Rough figures, taken from calculations and perturbed at random

crystal  space group  system  method  remark  result
Si2N2O  Cmc21  B occupying one Si site adjacent to substitutional B on the Si site  approximate HSE06  -  location of ε(-1/-2) above the valence band edge 2.47 eV
zircon-type HfSiO4  -  P substituting for Si adjacent to Y substituting for Hf  approximate HSE06  -  defect-pair binding energy for P_Si(+1) + Y_Hf(-1) → P_Si–Y_Hf(0) 0.43 eV
monoclinic HfO2  -  Ca_Hf substitutional defect directly beside the N-on-O substitution  approximate HSE06  the host may rearrange around Ca_Hf–N_O(+5); Ca_Hf–N_O(+5) may not be converged; the host may rearrange around Ca_Hf–N_O(+4); Ca_Hf–N_O(+4) may not be converged  +5/+4 level relative to the VBM 0.1 eV
zinc-blende ZnTe  -  interstitially diffusing H, q = +1  approximate r2SCAN  -  migration barrier (in all three dimensions) 0.05 eV
wurtzite AlN  P63mc  Zn_Al substitutional defect and a single H interstitial on neighbouring sites  approximate HSE06  -  Fermi-level-dependent binding energy at mid-gap 1.38 eV
B3 AlAs  -  Si_Al-H_i pair  approximate HSE06  -  +2/0 thermodynamic level below the CBM 1.59 eV
WS2  -  Be atom at an interstitial site carrying total charge +2, bulk 2H  approximate HSE06  -  hopping barrier for long-range diffusion (within the (0 0 1) plane) 0.68 eV
α-quartz SiO2  -  Ga on the Si site paired with Zr substituting for Si  approximate HSE06  -  binding energy (positive if they attract) (between neutral defects) 0.14 eV